# Neural-network predictions (not first-principles results)

Mg4AlGe7Se16 (R3) by ML-r2SCAN+D4, from the Fermi surface => ⟨ωp⟩ 1.43 eV